Neural-network predictions for possibly hypothetical materials (not first-principles results)

Formula, Space group, Method, Remark, Result
C12H12CuN4O4, C2/c, ML-r2SCAN+rVV10, -, predicted band gap Eg 1.77 eV
Sr-terminated SrHfO3(101) (orthorhombic perovskite structure)–W(110) interface, -, ML-r2SCAN+rVV10, this method failed a lab check, W_sep 1.23 J/m2
Hf14Mg8Ti7Ru2Pt, Pmm2, ML-DFT (r2SCAN), -, formation energy per atom -0.12 eV per atom
Cs4K2HgP2Te, R-3m, ML-DFT (r2SCAN), -, predicted band gap Eg 1.30 eV